Estimates from a network trained on simulations for materials that may not exist.

Formula; Symmetry; System; Theory; Lattice thermal conductivity κ_pure of isotopically pure material [W/(m K)]
Sr8Cd2Te3SeS6; #12; at a temperature of 300 K; ML-r2SCAN+rVV10; 2.67